Surrogate-model predictions

formula & method & remark & work of separation [J/m2] \\
\hline
hexagonal PtSn(10$\bar{1}$0)/monoclinic MnPS$_3$(001) interface & surrogate r2SCAN+rVV10 & this method failed a lab check: work of separation & 0.35 \\
tetragonal NbAs(001)/cubic BaTe(100) interface & surrogate r2SCAN+rVV10 & this method failed a lab check: work of separation & 1.35 \\
cubic Laves phase PrPt$_2$(110)/cubic Rb$_2$O(110) interface & surrogate r2SCAN+rVV10 & this method failed a lab check: work of separation & 1.55 \\
orthorhombic Nb$_3$B$_4$(001)/tetragonal NbP(101) interface & surrogate r2SCAN+rVV10 & - & 3.95 \\
CsCl-type HoHg(100)/bcc K(100) interface & surrogate r2SCAN+rVV10 & - & 0.98 \\
C15 NdMg$_2$(111)/hexagonal GaN(10$\bar{1}$0) interface & surrogate r2SCAN+rVV10 & this method failed a lab check: work of separation & 2.71 \\
Sc(0001) on Sc2Si2O7(110) (thortveitite structure) & surrogate r2SCAN+rVV10 & this method failed a lab check: a work of adhesion's change between two substrates & 1.59 \\
cubic SrMg(100)/bcc Li(111) interface & surrogate r2SCAN+rVV10 & - & 1.23 \\
P63/mmc PtSb(10-11) on Fm-3m Pt(111) & surrogate r2SCAN+rVV10 & - & 2.79 \\
AlB2-type YSi$_2$(11$\bar{2}$0)/tetragonal Dy$_2$O$_2$Te(102) interface & surrogate r2SCAN+rVV10 & this method failed a lab check: work of separation & 1.1 \\
anti-ThCr2Si2-type Gd$_2$BiO$_2$(103)/rock-salt KF(100) interface & surrogate r2SCAN+rVV10 & this method failed a lab check: work of separation & 0.56 \\
I4/m CsAgO(100) on Pmn21 Cu2HgSiS4(110) & surrogate r2SCAN+rVV10 & - & 0.56 \\
monoclinic TaSe$_3$(10$\bar{2}$)/rhombohedral RbHoS$_2$(0001) interface & surrogate r2SCAN+rVV10 & this method failed a lab check: work of separation & 0.28 \\
α-Al(100)/orthorhombic Pb$_2$OClF(010) interface & surrogate r2SCAN+rVV10 & this method failed a lab check: work of separation & 0.44 \\
orthorhombic MgB$_4$(100)/tetragonal Dy$_2$O$_2$Te(101) interface & surrogate r2SCAN+rVV10 & - & 1.15 \\
tetragonal Sr$_2$Nb$_5$O$_9$(001)/TiSi$_2$(010) (Cmcm) interface & surrogate r2SCAN+rVV10 & - & 1.92 \\